Machine-learning estimates for materials that may not exist (not calculations):

## CaBiCuSe3 (C2), neutral missing bismuth atom, Bi-rich regime
ML-r2SCAN+rVV10 results
formation energy: 1.7 eV

## LiLuSe2 (R-3m), neutral missing selenium atom, Se-rich regime
ML-r²SCAN results
formation energy: 4.8 eV

## Er3Ti2Mg3 (P-62m), neutral missing magnesium atom, Mg-rich regime
ML-r²SCAN results
formation energy: 1.5 eV

## Gd2WO6 (P2/c), neutral O vacancy, O-rich
ML-r²SCAN results
formation energy: 5.6 eV